ML-RPBE gives the (112) surface plane of InSrGe [Pnma, No. 62] an energy of hydrogen adsorption with the revised Perdew–Burke–Ernzerhof (RPBE) functional of -0.08 eV. ML-r²SCAN predicts that the (10-1) surface plane of ZrLa14B10C7 [P21, No. 4] has an energy of adsorption of HCOO (r²SCAN meta-GGA) of -3.82 eV. ML-RPBE predicts that the (010) surface plane of MgCu2S3 [Cc, No. 9] has an energy of nitrogen adsorption with the revised Perdew–Burke–Ernzerhof (RPBE) functional of 1.63 eV. ML-r²SCAN gives the (10-2) surface plane of Pb2HfSr4O10 [P21, No. 4] a DFT-r2SCAN adsorption energy of atomic hydrogen of -1.69 eV.